Estimates, from a fitted model

# ML-estimated Debye temperature Θ_D [K]
NdBiIr, 196
Ti0.65Mn0.35, 429
B1.25Mo5P1.75 (space group No. 140), 485
Ti5GaRh2, 364
Sb1.85Ni0.15, 205
Cd2Ge (space group Fm-3m), 230
Cr0.6Y0.4B2, 928
SrFe2Te6As6, 214
NaAl0.99Ga0.01Si, 376
GeAu3, 146
VCu3, 354
YTaCr2C, 359
YSiMo2C, 421
CaPt3P, 203
La16Mg2Ge9B2, 232
NbMn1.23S0.15Te2.85, 176
LaIn2, 218
CoSnRh2, 310
Ba2Mg7Sb4As2, 272
Nb3CrTe6, 223
PrVTe (space group P4/nmm), 221
V2SiRu, 542
Gd3Nd(CoSb)8, 284
LaNi2PSn, 327